Surrogate-model predictions

formula  case  theory  remark  result
4H-silicon carbide  Si$_{\mathrm{C}}$-In$_{\mathrm{Si}}$ associate  surrogate HSE  -  binding energy (positive if they attract) (Fermi level at the conduction band's bottom) -0.36 eV
wurtzite gallium nitride  C$_{\mathrm{i}}$-Fe$_{\mathrm{Ga}}$ associate  ML-HSE  shallow levels aren't counted  transition level above valence band (+2/+1) 0.67 eV